ML-r²SCAN gives FeBi3Mo5PdRh6 (space group P4/mmm) a ρ0λ product of 17.5 ×10⁻¹⁶ Ω m².